Surrogate-model predictions

surrogate HSE06 predicts that the 1NN complex of the Se_Si substitutional defect with the C vacancy in 4H-SiC (remark: shallow levels aren't counted) has a ε(-1/-2) − E_V of 3.05 eV.
surrogate hybrid DFT (HSE06) gives a defect pair of substitutional Lu on the Hf site and vanadium at an interstitial site in ferroelectric orthorhombic hafnium oxide a binding energy of the complex (energy cost of separating the pair) for neutral pair from neutral constituents of 4.05 eV.